Surrogate-model predictions

compound & theory & remark & result \\
\hline
tetragonal Zr3Te(101)/orthorhombic BiTi8O7(010) & estimated r2SCAN+rVV10 & - & work per unit area to separate the interface into two free surfaces 1.8 J/m^2 \\
Au(001) on B-ended Mo2B(001) (CuAl2 structure) & estimated r2SCAN+rVV10 & this method has passed no lab check, and failed one on pairs that react & reversible work per unit area to separate the interface into two free surfaces 2.9 J/m^2 \\
MAX-phase Ti2GaN(0001)/hexagonal LaZn5(0001) & estimated r2SCAN+rVV10 & - & work per unit area to separate the interface into two free surfaces 3.9 J/m^2 \\
cubic ZrRu(110)/tetragonal InGaSb2(112) [zincblende (110)] & estimated r2SCAN+rVV10 & this method failed a lab check: work of separation & work per unit area to separate the interface into two free surfaces 2.1 J/m^2 \\
orthorhombic Ba2PdF6(100)/cubic GaSb(100) & estimated r2SCAN+rVV10 & - & work per unit area to separate the interface into two free surfaces 1 J/m^2 \\
I4/mmm In(001) on I4/mmm La2BiO2(103) & estimated r2SCAN+rVV10 & - & work per unit area to separate the interface into two free surfaces 0.8 J/m^2 \\
cubic Si(100)/tetragonal AlInP2(001) [zincblende (100)] & estimated r2SCAN+rVV10 & - & work per unit area to separate the interface into two free surfaces 1.5 J/m^2 \\
hexagonal LiPd(0001)/cubic GaSb(110) & estimated r2SCAN+rVV10 & this method failed a lab check: work of separation & work per unit area to separate the interface into two free surfaces 1.7 J/m^2 \\
tetragonal MnAl(001)/tetragonal Ta2B(101) & estimated r2SCAN+rVV10 & - & work per unit area to separate the interface into two free surfaces 4.6 J/m^2 \\
Im-3m Ta(111) on Fm-3m Rb2TeCl6(111) & estimated r2SCAN+rVV10 & this method failed a lab check: work of separation & work per unit area to separate the interface into two free surfaces 1.8 J/m^2 \\
tetragonal Hf3Ge2(111)/hexagonal TaSi2(10-10) & estimated r2SCAN+rVV10 & - & work per unit area to separate the interface into two free surfaces 3.7 J/m^2 \\
Pm-3m Ti3AlN(110) on Fd-3m ZnCr2O4(100) & estimated r2SCAN+rVV10 & this method failed a lab check: work of separation & work per unit area to separate the interface into two free surfaces 4.3 J/m^2 \\
MAX-phase Zr2InN(10-10)/trigonal HfS2(0001) & estimated r2SCAN+rVV10 & this method failed a lab check: work of separation & work per unit area to separate the interface into two free surfaces 1.2 J/m^2 \\
Pnma ZrGe(010) on P6/mmm ZrB2(11-20) & estimated r2SCAN+rVV10 & - & work per unit area to separate the interface into two free surfaces 4 J/m^2 \\
Pm-3m CsCl(100) on Pm-3m TlBr(100) & estimated r2SCAN+rVV10 & - & work per unit area to separate the interface into two free surfaces 0.6 J/m^2 \\
kagome CoSn(0001)/cubic AuZn(100) & estimated r2SCAN+rVV10 & - & work per unit area to separate the interface into two free surfaces 3 J/m^2 \\
Fd-3m ScNi2(111) on Cmcm TiSi2(010) & estimated r2SCAN+rVV10 & - & work per unit area to separate the interface into two free surfaces 4.2 J/m^2 \\
Pm-3m MgAu(110) on Fm-3m Co2MnGa(110) & estimated r2SCAN+rVV10 & - & work per unit area to separate the interface into two free surfaces 2.6 J/m^2 \\
Pm-3n Cr3Si(110) on Fm-3m ErSb(100) & estimated r2SCAN+rVV10 & - & work per unit area to separate the interface into two free surfaces 2.8 J/m^2 \\
AlB2-type ThNi2(10-10)/hexagonal Co(10-11) & estimated r2SCAN+rVV10 & - & work per unit area to separate the interface into two free surfaces 3.8 J/m^2 \\
Zr-terminated orthorhombic perovskite-type SrZrO3(101)–NiAl(110) interface & estimated r2SCAN+rVV10 & this method failed a lab check: a work of adhesion's change between two substrates & reversible work per unit area to separate the interface into two free surfaces 1.4 J/m^2 \\
Sc-terminated aluminium diboride-type ScB2(11−21)–Zn(0001) interface & estimated r2SCAN+rVV10 & this method has passed no lab check, and failed one on pairs that react & reversible work per unit area to separate the interface into two free surfaces 1.9 J/m^2 \\
monoclinic Nb6C5(11-1)/tetragonal FePt(101) & estimated r2SCAN+rVV10 & - & work per unit area to separate the interface into two free surfaces 3.2 J/m^2 \\
I41md NbP(103) on Imm2 SrSi6N8(010) & estimated r2SCAN+rVV10 & this method failed a lab check: work of separation & work per unit area to separate the interface into two free surfaces 1.5 J/m^2 \\
orthorhombic Nb2B3(010)/tetragonal ZrAl3(001) & estimated r2SCAN+rVV10 & - & work per unit area to separate the interface into two free surfaces 3.6 J/m^2 \\
P63/mmc Nb4AlC3(0001) on P42/mnm MoO2(101) & estimated r2SCAN+rVV10 & - & work per unit area to separate the interface into two free surfaces 3.7 J/m^2 \\
Si-terminated X1 oxyorthosilicate-type La2SiO5(010)–Ag(111) interface & estimated r2SCAN+rVV10 & this method failed a lab check: a work of adhesion's change between two substrates & reversible work per unit area to separate the interface into two free surfaces 0.7 J/m^2 \\
cubic LaP(100)/rock-salt HoN(100) & estimated r2SCAN+rVV10 & - & work per unit area to separate the interface into two free surfaces 0.8 J/m^2 \\
tetragonal MnAl(001)/tetragonal YB4(110) & estimated r2SCAN+rVV10 & - & work per unit area to separate the interface into two free surfaces 3.7 J/m^2 \\
antiperovskite Ti3InN(111)/cubic Ge(111) & estimated r2SCAN+rVV10 & this method failed a lab check: work of separation & work per unit area to separate the interface into two free surfaces 2.6 J/m^2 \\
hexagonal NbN(10-10)/tetragonal Ba2CaWO6(110) & estimated r2SCAN+rVV10 & this method failed a lab check: work of separation & work per unit area to separate the interface into two free surfaces 1.8 J/m^2 \\
body-centered tetragonal In(101)/orthorhombic Ge2ON2(110) & estimated r2SCAN+rVV10 & this method failed a lab check: work of separation & work per unit area to separate the interface into two free surfaces 1.5 J/m^2 \\